| Formula | Symmetry | Functional | Shear modulus [GPa] |
|---|---|---|---|
| Ag2 Ba1 Sc2 | P2, monoclinic | ML-r2SCAN | 12.2 |
| magnesium cobalt sulfide (MgCo2S4) | P-3m1, trigonal | ML-r2SCAN+U+rVV10 | 34.1 |